Surrogate-model predictions

## cubic diamond (C), complex of the N_i defect and the Bi-on-C substitution at nearest-neighbour separation
ML-HSE06 results
fixed-charge binding energy for Bi_C(-1) + N_i(-1) → Bi_C–N_i(-2): 0.44 eV

## α-quartz SiO2, C atom occupying a Si site paired with Cu on the Si site
surrogate HSE06 results
defect-pair binding energy for C_Si(0) + Cu_Si(-2) → C_Si–Cu_Si(-2): 0.92 eV

## rutile GeO2, C on the O sublattice and an interstitial K atom on neighbouring sites
surrogate HSE06 results
energy gain upon C_O(+4) + K_i(+1) → C_O–K_i(+5): -0.84 eV

## monoclinic HfO2, W on Hf's site next to interstitial Na
surrogate HSE06 results
binding energy of the +2 complex: -0.04 eV

## zinc-blende ZnS (F-43m), Si on Zn's site next to a vacancy of S
ML-HSE06 results
pair binding energy for a Fermi level at the conduction band's bottom: 1.23 eV

## hafnon (HfSiO4), Sc on Si's site next to a vacancy of Hf
ML-HSE06 results
association energy for Sc_Si(-1) + v_Hf(0) → Sc_Si–v_Hf(-1): 1.17 eV

## bixbyite In2O3 (Ia-3), Mn at an In site next to an In interstitial
surrogate HSE06 results
binding energy (positive if they attract) (Fermi level at the host's own trapped hole's level): -0.7 eV

## MgO (Fm-3m), 1NN complex of one Ti atom in place of a host Mg atom with one Y atom in place of a host Mg atom
ML-estimated HSE06 results
reaction energy gain for Ti_Mg(+2) + Y_Mg(+1) → Ti_Mg–Y_Mg(+3): -0.81 eV

## cuprite (Cu2O), N_O-Mn_i complex
ML-HSE06 results
equilibrium binding energy at the conduction band's bottom: 0.49 eV

## HfZrO4 (Pc), substitutional Re on the Hf site and a single In atom replacing Zr side by side, an ordered alloy
estimated HSE06 results
charge-neutral pair binding energy: 3.3 eV

## zinc-blende GaAs (F-43m), complex of a Li_Ga substitution and a Na_Ga substitution
surrogate HSE06 results
binding energy for Li_Ga(-2) + Na_Ga(-2) → Li_Ga–Na_Ga(-4): -1.18 eV

## diamond cubic Si (Fd-3m), extra Li atom between lattice sites next to S on the Si sublattice
surrogate HSE06 results
fixed-charge binding energy (q = +1): 0.69 eV

## β-Ga2O3, nearest-neighbour configuration of C on the Ga sublattice and an interstitial Ga atom
ML-predicted HSE06 results
binding energy (Fermi level at the conduction band's bottom): 3.3 eV

## 3C-SiC, complex of a beryllium atom occupying a carbon site and chlorine in place of one carbon atom
estimated HSE06 results
defect-pair binding energy for Be_C(-2) + Cl_C(+3) → Be_C–Cl_C(+1): 2.88 eV

## α-Al2O3 (R-3c), K on Al's site next to interstitial Be
ML-predicted HSE06 results
fixed-charge binding energy for K_Al(-1) + Be_i(+2) → K_Al–Be_i(+1): 1.76 eV

## hexagonal La2O3 (P-3m1), nearest-neighbour configuration of an interstitial Cr atom and a single O interstitial
ML-estimated HSE06 results
binding energy with pair and constituents neutral: 3.12 eV

## alpha-SnO (P4/nmm), one Mg atom in place of a host Sn atom in the first coordination shell of the P-on-Sn substitution
estimated HSE06 results
binding energy evaluated at mid-gap: 0.38 eV

## monoclinic ZrO2 (P21/c), In_Zr-N_O pair
ML-HSE06 results
fixed-charge binding energy (q = +2): 1.33 eV

## zinc-blende ZnTe, nearest-neighbour configuration of a single Mg atom replacing Zn and the Zn monovacancy
surrogate HSE06 results
binding energy (positive if they attract) (Fermi level at the valence band's top): 0.21 eV

## wurtzite GaN (P63mc), Na_Ga substitution next to a Se_N substitution
estimated HSE06 results
complex binding energy for total charge -1: 1.25 eV

## rutile SnO2, nearest-neighbour configuration of Y on the Sn sublattice and the C-on-O substitution
ML-estimated HSE06 results
energy gain upon C_O(+6) + Y_Sn(-1) → C_O–Y_Sn(+5): 3.59 eV

## β-Si3N4, Y substituting for Si beside Sr substituting for Si
estimated HSE06 results
binding energy in the neutral charge state: 1.23 eV

## alpha-Ge, complex of selenium on the germanium site and interstitial lithium
ML-estimated HSE06 results
binding energy (Fermi level at the conduction band's bottom): 0.16 eV

## bulk hexagonal BN, I substituting for N paired with a Co_i interstitial
ML-estimated HSE06 results
complex binding energy for total charge -1: 1.27 eV

## wurtzite ZnO, C on Zn's site next to Ta on Zn's site
estimated HSE06 results
binding energy for C_Zn(+2) + Ta_Zn(+3) → C_Zn–Ta_Zn(+5): -1.41 eV

## zinc-blende GaP (F-43m), Se replacing a P atom next to substitutional Te on the P sublattice
ML-predicted HSE06 results
binding energy in the neutral charge state: -0.37 eV

## zinc-blende CdTe, I on Te's site next to interstitial Na
estimated HSE06 results
complex binding energy, I_Te(+1) + Na_i(+1) + 2 e⁻ → I_Te–Na_i(0): -0.11 eV

## 2H-AlN, substitutional B on the Al site immediately neighbouring As substituting for Al
surrogate HSE06 results
binding energy with the Fermi level at the valence band's top: -0.23 eV

## rutile (TiO2), complex of an As_Ti substitution and a H_i interstitial
ML-predicted HSE06 results
binding energy for As_Ti(+1) + H_i(+1) → As_Ti–H_i(+2): 0.11 eV